A machine-learned model estimated all of the following values to approximate the stated functional; they are not calculations or measurements. Some random noise has been added.

Property: pair stabilization energy (energy saved by combining two neutral defects into a neutral complex); system: a complex of Zn substituting for Hf and one Mn atom in an interstitial position at nearest-neighbour separation in Hf0.5Zr0.5O2 in hafnia's polar orthorhombic form, with Hf and Zr in alternate (001) planes; surrogate HSE06 value: 6.14 eV.
Question: For a single Ga atom replacing Si at the buried interface of Er-covered Si(001) (remark: an idealized interface), what is the interfacial segregation energy in surrogate r2SCAN? Answer: -1.2 eV.
For the interface between Ca(001) and β-gallia-type Ga2O3(100) containing a sheet density of 5.7e14 Mg atoms per cm² (remark: this method failed a lab check: a work of adhesion's change between two substrates), the surrogate r2SCAN+rVV10 relaxed work of separation is 1.6 J/m2.
The surrogate HSE06 value of the pairwise binding energy for the 1NN complex of a single S atom replacing P with Zn substituting for Ga in zinc-blende GaP (remark: all defects neutral) is about 2.53 eV.
Entry for Nb3Ge (A15) on Si(111) with an interstitial Hf atom at the interface (remark: an idealized interface): surrogate r2SCAN segregation energy (energy change on moving the dopant from inside the semiconductor to its most stable interface site) = -3.6 eV.
The surrogate r2SCAN result for the bulk-to-interface transfer energy (dopant energy at the best interface site minus that in the semiconductor) of the Sb (arsenic type)/Si(001) heterointerface hosting interstitial vanadium (remark: an idealized interface) is -0.41 eV.
